# Properties predicted by machine learning (not first-principles results)

With ML-r2SCAN meta-GGA, we obtain for LaAu2Cr2 (I4/mmm) an interband part of Im ε(ω) at a photon energy of 5 eV of 6.86.

Calculations on Mn3CdGe8Cl8 (C2/m) with ML-r2SCAN+rVV10 shifted to the HSE06 gap yield an optical absorption coefficient for vertical transitions at a wavelength of 589 nm of 7.4 per μm.